Estimates, from a fitted model

# ML-estimated bandgap [electronvolts]; ML-estimated total thermal conductivity [W/(cm K)]; ML-estimated static dielectric constant
BaSiAg₂Bi₂Te₇: 0.53 0.0035 33.5
AgAuO₂ (space group C2/m): 1.48 0.041 10.3
In₂NiSe₄: 0.97 0.024 13.4
SrPNO₂: 5.84 0.027 10.4
Ta₂GeO₆: 2.94 0.027 54
CoFe₂O₃.₆S₀.₄: 1.60 0.034 12.7
Ge0.1Te0.2Pb0.9Se0.8: 0.25 0.009 306
Al₂Ge₀.₇₅Si₀.₂₅Se: 1.68 0.063 12.1
Rb2SrV2Bi16Se25: 0.43 0.0052 61
Ba₄In₀.₉Bi₀.₁SbO₈: 3.36 0.013 19.4
TeAg₂S₂: 1.30 0.012 16.7
Mg₀.₈₅Hg₀.₁₅S: 3.14 0.016 14.6
SrPdS₂: 1.03 0.022 16.2
Ru₂PbO₆: 0.34 0.052 30.4
sodium orthophosphate: 6.14 0.025 6.7
Ca(DyO₂)₂: 5.37 0.021 20.7
YNb₀.₉₂P₀.₀₈O₄ (space group P2/c): 4.55 0.032 17.1
SmTiSe10: 0.91 0.009 18.4
KCeS3: 2.24 0.016 11.5
Gd₀.₉₈Eu₀.₀₀₇₄Fe₀.₀₀₂₆Dy₀.₀₁AlO₃: 6.75 0.058 18.8
Tl2Ag2SnS4: 1.89 0.0039 21.5
CdS₀.₁₁Te₀.₈₉: 1.44 0.020 10.5
AgMn2O4: 1.17 0.028 12.4
Cu₂ZnSn₀.₀₄Ge₀.₉₆S₄ (space group I4̄): 2.10 0.039 9.7
SrSe₃: 1.55 0.012 14.0
Sm₂Se₂(CN₂): 2.56 0.033 13.4
S₆Sb₂TlYb: 1.24 0.008 28.0
Ga₀.₁₇TePb₀.₈₃: 0.41 0.010 177
La₄Ta₃Se₃O₇: 1.09 0.030 19.7
In₁.₃₅HgSe₄Ga₀.₆₅: 1.64 0.010 12.9
LaYSe₂O: 2.15 0.018 21.6
Rb₄Hf₃F₁₄: 8.48 0.027 6.8